These calculated values have been blurred a little, so none is exact

| Compound | System | Theory | Remark | Result |
|---|---|---|---|---|
| alpha-Al₂O₃ | Ge_Al–Y_Al complex | approximate HSE06 | Ge_Al–Y_Al(-3) may not be converged; some electrons of Ge_Al–Y_Al(-3) may be the host's own; some electrons of Ge_Al(-3) may be the host's own | binding energy (positive if they attract) (Ge_Al(-3) + Y_Al(0) → Ge_Al–Y_Al(-3)) 0.79 eV |
| monoclinic HfO₂ | S_O–Fᵢ complex | approximate HSE06 | S_O–F_i can rearrange into a lower defect; F_i can rearrange into a lower defect | binding energy (positive if they attract) (Fermi level at the conduction band's bottom) 0.31 eV |